A fitted model's guesses for possibly hypothetical materials

With ML-r²SCAN+rVV10 with HSE06 band edges, we obtain for monoclinic Nb₆C₅ (021) on orthorhombic GeSe (100) (remark: this method failed a lab check) an n-type Schottky barrier of 0.37 eV.
With ML-HSE06, we obtain for CaHg₂NiO₅Zn [#33] (remark: without LO-TO splitting) a highest-frequency Γ mode without LO–TO splitting of 652 cm^-1.
With ML-r²SCAN+rVV10, we obtain for S₃Y [#166] a ΔH_f of -1.41 eV per atom.
With ML-r²SCAN, we obtain for a neutral Tl vacancy in Tl5SnSb3Te [P-1] (Tl-rich) a defect formation energy of 0.71 eV.
With ML-r²SCAN+rVV10, averaged at 300 K, we obtain for O₂₄P₆SbTa₃ [#146] an average effective mass of holes of 12.4 m₀.
With ML-r²SCAN, we obtain for the (11̄0) surface plane of BrMoNdO₄ [#2] (remark: 4f levels left out) an ionisation energy of 7.36 eV.
Calculations on Pd (111) in contact with TaN (112̄0) (ε-TaN type) with ML-r²SCAN+rVV10 (remark: this method failed a lab check) yield a W_sep of 2.60 J m-2.
With ML-r²SCAN, we obtain for TiNb2Pd3 [Cmmm] an intraband plasma frequency of 5.40 eV.
With ML-r²SCAN with HSE06 band edges, we obtain for the WIr/AlGaN₂ (101̄0) contact (remark: this method failed a lab check) an n-type Schottky barrier of 2.03 eV.
Calculations on MgAl4Cr2Co2S12 [P-3m1] with ML-r²SCAN and HSE06 yield an electronic contribution to the dielectric constant of 6.48.
Calculations on the interface of Al₀.₂₅Ga₀.₇₅As₀.₅₆₂₅P₀.₁₈₇₅Sb₀.₂₅ with AlₓGa₁₋ₓAs (x = 0.1875) on a (110) GaAs substrate with ML-HSE06 with spin–orbit coupling (remark: this method failed a lab check) yield a valence band discontinuity ΔE_v (positive if higher in Al₀.₂₅Ga₀.₇₅As₀.₅₆₂₅P₀.₁₈₇₅Sb₀.₂₅) of 0.29 eV.
With ML-r²SCAN, we obtain for Cu8Ge3S8 [R3] an average linear thermal expansion coefficient at 300 K of 14.1 ×10⁻⁶ K⁻¹.
Calculations on CaO₆Ti₂Zn [#26] (temperature: 300) with ML-r²SCAN yield a lattice contribution to the thermal conductivity at 300 K (directional average, single isotope per element, r2SCAN + BTE) of 3.07 W/m·K.
Calculations on amorphous Si₄₇Te₃₄Se₁₉ with ML-r²SCAN with HSE06's shift (remark: a learned potential made the glass; this method failed a lab check) yield a predicted Tauc band gap of 1.44 eV.
Calculations on Bi3MnGaS7 [P63] with ML-r²SCAN yield a ΔH_f of -0.63 eV per atom.
Calculations on tetragonal NdOBr (001) covered by cubic Ge (111), fit 2 with ML-r²SCAN+rVV10 with HSE06 band edges (remark: 4f levels left out) yield a valence band discontinuity ΔE_v (positive if higher in Ge) of 2.99 eV.
With ML-r²SCAN with HSE06 band edges, we obtain for the CoGa₃/AlGaAs₂ (001) contact (remark: this method failed a lab check) an n-type Schottky barrier of 0.88 eV.
Calculations on the interface of ZnTe with InₓAl₁₋ₓP (x = 0.75) on a (001) GaSb substrate with ML-HSE06 with spin–orbit coupling (remark: this method failed a lab check) yield a conduction band discontinuity ΔE_c (positive if higher in In₀.₇₅Al₀.₂₅P) of -0.81 eV.
With ML-r²SCAN+rVV10, we obtain for Al₂CuY₆ [#71] a ΔH_f of -0.23 eV per atom.
With ML-r²SCAN+rVV10 with HSE06 band edges, we obtain for W (110) in contact with GeO₂ (101) (rutile type) an n-type Schottky barrier of 0.50 eV.
Calculations on R-3m Pt3Te4(0001) on P42/mnm SnO2(100), fit 2 with ML-r²SCAN+rVV10 with HSE06 band edges (remark: this method failed a lab check) yield an n-type Schottky barrier of -0.34 eV.
Calculations on CaPt₉TiY [#221] with ML-r²SCAN yield an intraband plasma frequency of 4.21 eV.
Calculations on the (111) surface plane of Cu₄Mn₃Rh₄Zr [#67] with ML-r²SCAN yield a *OH adsorption energy ΔE from r2SCAN of -1.41 eV.
Calculations on amorphous W₁₂Se₄₀Te₄₈ with ML-r²SCAN (remark: a learned potential made the glass) yield a static dielectric constant of 21.2.